1. Mg3HgTe4 in P-43m, Mg vacancy, in the growth that favours it most: ML-r2SCAN+rVV10 with HSE06 band edges (remark: further charges may be stable) defect formation energy E^f for a mid-gap Fermi level 1.58 eV
2. ordered ZnSe0.2S0.8 in I-4m2, manganese on the zinc site, growth conditions most conducive to defect formation: ML-r2SCAN with HSE06 band edges (remark: further charges may be stable) defect formation energy E^f for a mid-gap Fermi level -0.04 eV
3. ZnCu2GeSe2S2 in Pmn21, dysprosium on the copper site, growth conditions most conducive to defect formation: ML-r2SCAN with HSE06 band edges (remark: further charges may be stable) defect formation energy E^f for a mid-gap Fermi level 2.94 eV
4. Zn4TeSe3 in Pmm2, interstitial Te, in the growth that favours it most: ML-r2SCAN+rVV10 with HSE06 band edges (remark: further charges may be stable) defect formation energy E^f for a mid-gap Fermi level 2.94 eV